Crystal & Space group & System & Functional & Remark & Result \\
\hline
Ti(0001) on La2SiO5(100) (X1 oxyorthosilicate structure) & - & - & ML-r2SCAN+rVV10 & this method failed a lab check & ideal work of separation (W$_{sep}$) 1.79 J m⁻² \\
junction between InGaAs (In content 43.75%) and MgSe, coherently strained to (001)-oriented InP & - & - & ML-HSE06+SOC & this method failed a lab check & valence band step from MgSe to In$_{0.4375}$Ga$_{0.5625}$As 1.85 eV \\
Ir(111) in contact with Ti-terminated Ti$_2$AlN(0001) & - & - & ML-r2SCAN+rVV10 & this method failed a lab check & ideal work of separation (W$_{sep}$) 6.58 J m⁻² \\
Al$_2$O$_7$RaSb$_2$ & R32 & Sb-on-Al antisite & ML-r2SCAN with HSE06 band edges & further charges may be stable & (+1/0) level relative to the valence band maximum 1.47 eV \\
Al$_2$Cs$_3$O$_4$ & C2/m & - & ML-r²SCAN & - & predicted energy gap 0.00 eV \\
Pd2Si on ZnSe(001) & - & - & ML-r²SCAN & - & specific interfacial energy 1.22 J m⁻² \\
junction between AlGaSb (Al content 93.75%) and InAlSb (In content 25%), coherently strained to (001)-oriented In$_{0.375}$Al$_{0.625}$Sb & - & - & ML-HSE06+SOC & this method failed a lab check & valence band step from In$_{0.25}$Al$_{0.75}$Sb to Al$_{0.9375}$Ga$_{0.0625}$Sb -0.02 eV \\
cobalt-hafnium-niobium metallic glass (60 at.% Co, 29 at.% Hf and 11 at.% Nb) & - & - & ML-r²SCAN & a learned potential made the glass & energy of formation -0.08 eV/atom \\